Estimated by a model fitted to DFT

wurtzite aluminium nitride (P6₃mc, no. 186), As–B complex (As_N–B_Al) / ML-predicted HSE06 (remark: shallow levels aren't counted) / E(+/0) - E_VBM 1.46 eV
baddeleyite-type hafnium dioxide, As–W complex (As_O–W_Hf) / ML-estimated HSE06 (remark: shallow levels aren't counted) / E(3+/+) - E_VBM 1.69 eV
rock-salt magnesium monoxide, vacancy–Cl complex (V_Mg–Clᵢ) / ML-estimated HSE06 (remark: shallow levels aren't counted) / E(0/-) - E_VBM 1.18 eV
alpha-quartz SiO2 (P3221), Ca on Si's site next to Mg on Si's site / ML-HSE06 (remark: shallow levels aren't counted) / E(2-/4-) - E_VBM 5.03 eV
4H-SiC (P63mc), F on C's site next to F on C's site / estimated HSE06 (remark: shallow levels aren't counted) / E(4+/2+) - E_VBM 0.7 eV
rutile GeO2 (P42/mnm), Sn on Ge's site next to interstitial vanadium (V, which isn't a vacancy) / estimated HSE06 (remark: shallow levels aren't counted) / E(+/0) - E_VBM 3.44 eV
zinc-blende gallium monophosphide (F-43m, no. 216), Cl–Si complex (Cl_P–Si_Ga) / ML-estimated HSE06 (remark: shallow levels aren't counted) / E(+/-) - E_VBM 2.11 eV
hexagonal gallium mononitride, Mg–C complex (Mg_Ga–Cᵢ) / estimated HSE06 (remark: shallow levels aren't counted) / E(+/0) - E_VBM 1.69 eV
bixbyite indium sesquioxide (Ia-3, no. 206), Mg–N complex (Mg_In–Nᵢ) / surrogate HSE06 (remark: shallow levels aren't counted) / E(+/0) - E_VBM 1.9 eV
HfSiO4 (I41/amd), Cl on O's site next to Ga on Si's site / estimated HSE06 (remark: shallow levels aren't counted) / E(+/0) - E_VBM 0.78 eV
theta-aluminium oxide, Cl–Ni complex (Cl_O–Ni_Al) / ML-estimated HSE06 (remark: shallow levels aren't counted) / E(0/-) - E_VBM 5.16 eV
zinc-blende indium monophosphide (F-43m, no. 216), W–K complex (W_In–Kᵢ) / estimated HSE06 (remark: shallow levels aren't counted) / E(+/0) - E_VBM 1.29 eV
zinc-blende GaAs (F-43m), Si on As's site next to Sr on Ga's site / surrogate HSE06 (remark: shallow levels aren't counted) / E(0/-) - E_VBM 0.48 eV
rutile tin(IV) oxide (P4₂/mnm, no. 136), Mg–Mg complex (Mg_Sn–Mg_Sn) / estimated HSE06 (remark: shallow levels aren't counted) / E(0/-) - E_VBM 1.13 eV
ordered Hf₀.₅Zr₀.₅O₂ (Pc, no. 7), vacancy–Be complex (V_Hf–Beᵢ), an ordered alloy / estimated HSE06 (remark: shallow levels aren't counted) / E(2+/+) - E_VBM 1.11 eV
2H-MoS2 (P63/mmc), S on Mo's site next to Ta on Mo's site / ML-predicted HSE06 (remark: shallow levels aren't counted) / E(-/2-) - E_VBM 1.25 eV
2H-WSe2 (P63/mmc), Zr on W's site next to Zr on W's site / surrogate HSE06 (remark: shallow levels aren't counted) / E(-/2-) - E_VBM 0.45 eV
beta-gallia (C2/m, no. 12), Mo–O complex (Mo_Ga–Oᵢ) / ML-predicted HSE06 (remark: shallow levels aren't counted) / E(+/0) - E_VBM 2.63 eV
cubic calcium difluoride, Se–Si complex (Se_F–Si_Ca) / ML-HSE06 (remark: shallow levels aren't counted) / E(3+/2+) - E_VBM 2.53 eV
InGaZnO₄ (indium gallium zinc oxide) (P2/m, no. 10), Ba–Mg complex (Ba_In–Mg_Ga), an ordered alloy / ML-estimated HSE06 (remark: shallow levels aren't counted) / E(+/0) - E_VBM 0.24 eV
monoclinic ZrO2 (P21/c), vacancy of O next to interstitial Na / ML-estimated HSE06 (remark: shallow levels aren't counted) / E(3+/+) - E_VBM 3.49 eV
germanium-I, Te–Li complex (Te_Ge–Liᵢ) / ML-HSE06 (remark: shallow levels aren't counted) / E(3+/+) - E_VBM 0.44 eV
zinc-blende SiGe (F-43m), Au on Ge's site next to N on Si's site, an ordered alloy / estimated HSE06 (remark: shallow levels aren't counted) / E(-/2-) - E_VBM 0.96 eV
cubic yttrium(III) oxide, N–Nb complex (N_O–Nb_Y) / ML-predicted HSE06 (remark: shallow levels aren't counted) / E(+/0) - E_VBM 4.04 eV